Estimates for ideal, clean interfaces

According to ML-estimated r2SCAN+rVV10, the monoclinic TaAs2(10-1)/monoclinic Lu2SiO5(20-1) interface (remark: this method failed a lab check: work of separation) has an interface separation energy of 0.9 J m⁻².

According to ML-estimated r2SCAN+rVV10, the cubic Al(100)/tetragonal KInTe2(110) interface (remark: this method failed a lab check: work of separation) has an interface separation energy of 0.7 J m⁻².

According to ML-estimated r2SCAN+rVV10, the tetragonal Ta3B2(110)/cubic TiIr3(110) interface has an interface separation energy of 5.7 J m⁻².

According to ML-estimated r2SCAN+rVV10, the rhombohedral As(0001)/monoclinic ZrSe3(001) interface (remark: this method failed a lab check: work of separation) has an interface separation energy of 0.3 J m⁻².

According to ML-estimated r2SCAN+rVV10, Pmmn Cu3Al(100) on R-3m RbLuS2(10-14) (remark: this method failed a lab check: work of separation) has an interface separation energy of 0.7 J m⁻².

According to ML-estimated r2SCAN+rVV10, the tetragonal BaTiO3(100)/tetragonal PbTiO3(100) interface has an interface separation energy of 2.6 J m⁻².

At the ML-estimated r2SCAN+rVV10 level, the cubic PrB6(111)/trigonal Ba5Nb4O15(0001) interface (remark: this method failed a lab check: work of separation) shows an interface separation energy of 0.9 J m⁻².

According to ML-estimated r2SCAN+rVV10, the trigonal Pr2O3(01-11)/rhombohedral TlErS2(0001) interface has an interface separation energy of 0.6 J m⁻².

According to ML-estimated r2SCAN+rVV10, the rhombohedral CuGaO2(01-12)/rhombohedral KDyS2(10-14) interface has an interface separation energy of 0.7 J m⁻².

At the ML-estimated r2SCAN+rVV10 level, the orthorhombic LaRh(010)/cubic Ta(111) interface shows an interface separation energy of 2.7 J m⁻².

At the ML-estimated r2SCAN+rVV10 level, the orthorhombic InGaN2(010) [wurtzite (10-10)]/orthorhombic CaCl2(100) interface shows an interface separation energy of 0.6 J m⁻².

At the ML-estimated r2SCAN+rVV10 level, the tetragonal Y2BiO2(101)/rhombohedral MgTiO3(01-12) interface (remark: this method failed a lab check: work of separation) shows an interface separation energy of 1.4 J m⁻².

According to ML-estimated r2SCAN+rVV10, Pnnm CuSe2(010) on R-3m KSmS2(10-14) (remark: this method failed a lab check: work of separation) has an interface separation energy of 0.4 J m⁻².

At the ML-estimated r2SCAN+rVV10 level, the cubic Ar(110)/tetragonal La2O2Te(101) interface shows an interface separation energy of 0.1 J m⁻².

At the ML-estimated r2SCAN+rVV10 level, the cubic PbS(100)/hexagonal BaNiO3(11-20) interface shows an interface separation energy of 0.8 J m⁻².

At the ML-estimated r2SCAN+rVV10 level, the hexagonal MnAs(10-10)/cubic Ag(100) interface shows an interface separation energy of 1.5 J m⁻².

At the ML-estimated r2SCAN+rVV10 level, the hexagonal LaGa2(10-12)/cubic SrHg(100) interface shows an interface separation energy of 1.6 J m⁻².

According to ML-estimated r2SCAN+rVV10, the tetragonal W5Si3(100)/orthorhombic MgTi2O5(001) interface (remark: this method failed a lab check: work of separation) has an interface separation energy of 1.5 J m⁻².

At the ML-estimated r2SCAN+rVV10 level, the hexagonal Pd2Si(11-21)/cubic Ta(110) interface shows an interface separation energy of 4.1 J m⁻².

At the ML-estimated r2SCAN+rVV10 level, the cubic LaSe(100)/cubic CdSe(100) interface (remark: this method failed a lab check: work of separation) shows an interface separation energy of 1.1 J m⁻².

At the ML-estimated r2SCAN+rVV10 level, Fm-3m Li2Te(111) on F-43m ZnSe(100) shows an interface separation energy of 0.6 J m⁻².

According to ML-estimated r2SCAN+rVV10, Sc(0001) in contact with fluorite-type BaF2(110) (remark: this method failed a lab check: a work of adhesion's change between two substrates) has a work of interfacial separation per unit area of 0.9 J m⁻².

According to ML-estimated r2SCAN+rVV10, TiAl(101) in contact with CuAl2-type Ni2B(112) (remark: this method has passed no lab check, and failed one on pairs that react) has a work of interfacial separation per unit area of 4.4 J m⁻².

According to ML-estimated r2SCAN+rVV10, I4/mmm Na4OI2(001) on Fm-3m SrTe(100) has an interface separation energy of 0.5 J m⁻².

At the ML-estimated r2SCAN+rVV10 level, the trigonal Se(10-10)/tetragonal BaTe2(112) interface shows an interface separation energy of 0.4 J m⁻².

At the ML-estimated r2SCAN+rVV10 level, the hexagonal CuI(10-10)/orthorhombic BaCu2Se2(100) interface shows an interface separation energy of 0.6 J m⁻².

At the ML-estimated r2SCAN+rVV10 level, the cubic PtSn2(110)/tetragonal Zr2Ni(110) interface shows an interface separation energy of 2.9 J m⁻².

According to ML-estimated r2SCAN+rVV10, the cubic LuRh2(100)/hexagonal HfB2(11-20) interface has an interface separation energy of 4.7 J m⁻².

At the ML-estimated r2SCAN+rVV10 level, the hexagonal Ho(10-11)/cubic YSb(100) interface shows an interface separation energy of 1.7 J m⁻².

At the ML-estimated r2SCAN+rVV10 level, the orthorhombic PtGe2(010)/hexagonal Be(10-11) interface shows an interface separation energy of 2.2 J m⁻².

At the ML-estimated r2SCAN+rVV10 level, the trigonal Ta2C(01-11)/rhombohedral LiRhO2(10-14) interface (remark: this method failed a lab check: work of separation) shows an interface separation energy of 4.2 J m⁻².

At the ML-estimated r2SCAN+rVV10 level, the cubic NdS(100)/cubic HfPdSn(100) interface (remark: this method failed a lab check: work of separation) shows an interface separation energy of 1.4 J m⁻².